## (210) Ba$_4$Se$_3$SO$_{16}$ surface (P$\bar{4}$3m, no. 215), from the bulk band edges
ML-HSE06 results
ionisation energy: 7.6 eV

## MnZn (P213), (100) surface, from the bulk band edges
ML-HSE06 results
ionisation energy: 4.8 eV

## (130) MoBiO$_4$ surface (Cmmm, no. 65), from the bulk band edges
ML-HSE06 results
ionisation energy: 5.5 eV

## (10$\bar{1}$) MnGe$_2$Cl$_6$ surface (P2$_1$/c, no. 14), from the bulk band edges
ML-r²SCAN+U results
ionisation energy: 6.9 eV

## (010) UAgRbSe$_3$ surface (Cmcm, no. 63), from the bulk band edges
ML-r²SCAN+rVV10 results
ionisation energy: 2.7 eV

## (100) Ni$_2$La$_2$O$_5$ surface (C2/c, no. 15), from the bulk band edges
ML-HSE06 results
ionisation energy: 5.2 eV

## Mo2O3 (Pbcn), (100) surface, from the bulk band edges
ML-HSE06 results
ionisation energy: 4.8 eV

## SrZrO3 (C2/c), (010) surface, from the bulk band edges
ML-HSE06 results
ionisation energy: 5.8 eV

## (100) Ba$_2$NF surface (Fd$\bar{3}$m, no. 227), from the bulk band edges
ML-HSE06 results
ionisation energy: 2.3 eV

## (100) GaLiTe$_2$ surface (I$\bar{4}$2d, no. 122), from the bulk band edges
ML-r²SCAN results
ionisation energy: 5.8 eV

## (001) La$_4$N$_2$S$_3$ surface (C2/c, no. 15), from the bulk band edges
ML-r²SCAN+rVV10 results
ionisation energy: 5.2 eV

## (021) RaSbO$_2$At surface (Cmcm, no. 63), from the bulk band edges
ML-HSE06 results
ionisation energy: 5.1 eV

## (001) Tl$_3$SbS$_4$ surface (Pnma, no. 62), from the bulk band edges
ML-r²SCAN+rVV10 results
ionisation energy: 5.3 eV

## (01$\bar{1}$2) PtBa$_4$O$_6$ surface (R$\bar{3}$c, no. 167), from the bulk band edges
ML-HSE06 results
ionisation energy: 2.4 eV

## (001) Ba$_2$AsF$_7$ surface (P2$_1$/c, no. 14), from the bulk band edges
ML-HSE06 results
ionisation energy: 7.2 eV

## (110) BeSiN$_2$ surface (Pna2$_1$, no. 33), from the bulk band edges
ML-r²SCAN results
ionisation energy: 7.3 eV

## (100) ordered InAs$_{0.25}$P$_{0.75}$ surface (P$\bar{4}$3m, no. 215), from the bulk band edges
ML-r²SCAN+rVV10 results
ionisation energy: 5.0 eV

## NaNdSe2 (R-3m), (01-15) surface, from the bulk band edges
ML-r²SCAN+rVV10 results
remark: 4f levels left out
ionisation energy: 5.2 eV

## (0001) SrRa$_2$TeO$_6$ surface (R$\bar{3}$, no. 148), from the bulk band edges
ML-r²SCAN results
ionisation energy: 3.3 eV

## CaMn(SeS4)2 (R-3), (10-14) surface, from the bulk band edges
ML-r²SCAN+U results
ionisation energy: 5.6 eV

## (211) VPaSiO$_7$ surface (P2$_1$3, no. 198), from the bulk band edges
ML-HSE06 results
ionisation energy: 9.5 eV

## (010) CuBaO$_2$ surface (Cmcm, no. 63), from the bulk band edges
ML-r²SCAN results
ionisation energy: 2.7 eV

## LuP3O9 (C2221), (110) surface, from the bulk band edges
ML-r²SCAN results
ionisation energy: 8.1 eV

## (211) BaO surface (Pm$\bar{3}$m, no. 221), from the bulk band edges
ML-r²SCAN+rVV10 results
ionisation energy: 3.1 eV